Machine-learning estimates for real and hypothetical materials (not calculations).

We ran ML-r2SCAN on SrSi6P8 (#44) and found that its vibrational free energy at 298 K is 24 meV atom⁻¹.